These calculated values have been blurred a little, so none is exact.

This section concerns Al on Hf's site next to Y on Hf's site in monoclinic HfO2 (P21/c), whose E(d = 4.54 Å) − E(nearest pair) for q = -2 (lowest found) in approximate DFT-r2SCAN is about 0.16 eV.
For the E(d = 4.37 Å) − E(nearest pair) for q = -2 (lowest found) for a Li$_\text{Al}$-Y$_\text{Al}$ pair in AlN, the approximate DFT-r2SCAN value is -0.07 eV.
Going by approximate DFT-r2SCAN, the E(d = 4.16 Å) − E(nearest pair) for q = 0 (lowest found) for a N$_\text{O}$-Si$_\text{Sc}$ pair in bixbyite Sc$_{2}$O$_{3}$ should be 0.63 eV.
The table lists the approximate DFT-r2SCAN E(d = 5.45 Å) − E(nearest pair) for q = -1 (lowest found) for a Bi$_\text{Si}$-Pt$_\text{Si}$ pair in Si (remark: Bi_Si–Pt_Si(-1) has rearranged away from the named sites) as about 0.37 eV.
System: a F$_\text{S}$-W$_\text{Mo}$ pair in 2H-MoS$_{2}$ (P6$_{3}$/mmc); functional: approximate DFT-r2SCAN; E(d = 4.61 Å) − E(nearest pair) for q = +1 (lowest found): about -0.17 eV.
Approximate DFT-r2SCAN puts the E(d = 4.55 Å) − E(nearest pair) for q = -1 (lowest found) for Ga on In's site next to N on O's site in bixbyite In2O3 (Ia-3) at -0.10 eV.
Next is a C$_\text{O}$-Y$_\text{Hf}$ pair in baddeleyite-type HfO$_{2}$, where approximate DFT-r2SCAN puts the E(d = 4.36 Å) − E(nearest pair) for q = -3 (lowest found) at about -0.58 eV.
Based on approximate DFT-r2SCAN, the E(d = 3.42 Å) − E(nearest pair) for q = -1 (lowest found) for N on O's site next to Si on Ge's site in α-quartz GeO2 (P3121) is estimated at about -0.42 eV.
Approximate DFT-r2SCAN predicts the E(d = 4.01 Å) − E(nearest pair) for q = +2 (lowest found) for an As$_\text{Ge}$-As$_\text{Ge}$ pair in Ge to be about -0.30 eV.
For a B$_\text{Ge}$-Ga$_\text{Si}$ pair in zinc-blende SiGe (F-43m, ordered arrangement of the alloy atoms), the approximate DFT-r2SCAN E(d = 4.6 Å) − E(nearest pair) for q = -2 (lowest found) is 0.2 eV.
The approximate DFT-r2SCAN prediction for the E(d = 4.17 Å) − E(nearest pair) for q = -1 (lowest found) of a N$_\text{O}$-Ti$_\text{Hf}$ pair in HfZrO$_{4}$ (Pc, ordered arrangement of the alloy atoms) is about 0.00 eV.
With the approximate DFT-r2SCAN functional, the E(d = 5.91 Å) − E(nearest pair) for q = -2 (lowest found) for a Si$_\text{In}$-V$_\text{In}$ pair in InP (remark: Si_In–v_In can rearrange into a lower defect) works out to about 0.38 eV.
[approximate DFT-r2SCAN] The E(d = 4.6 Å) − E(nearest pair) for q = -3 (lowest found) for a C$_\text{O}$-In$_\text{Hf}$ pair in monoclinic HfO$_{2}$ is about 0.15 eV.
Note on a Pt$_\text{Si}$-Te$_\text{Si}$ pair in Si: E(d = 3.85 Å) − E(nearest pair) for q = 0 (lowest found) with approximate DFT-r2SCAN is 0.47 eV.
For a Ge$_\text{C}$-Si$_\text{C}$ pair in diamond (C), the E(d = 3.56 Å) − E(nearest pair) for q = 0 (lowest found) expected from approximate DFT-r2SCAN is -2.92 eV.
We consider a La$_\text{Zr}$-Mg$_\text{Zr}$ pair in monoclinic ZrO$_{2}$ (P2$_{1}$/c), for which the approximate DFT-r2SCAN E(d = 4.56 Å) − E(nearest pair) for q = -3 (lowest found) is -0.1 eV.
The entry for B on Ge's site next to B on Ge's site in zinc-blende SiGe (F-43m, an ordered alloy) records the approximate DFT-r2SCAN E(d = 5.55 Å) − E(nearest pair) for q = -2 (lowest found) as about -0.30 eV.
The value we adopt for the approximate DFT-r2SCAN E(d = 3.64 Å) − E(nearest pair) for q = +2 (lowest found) of a Hf$_\text{Al}$-O$_\text{N}$ pair in AlN is -0.34 eV.
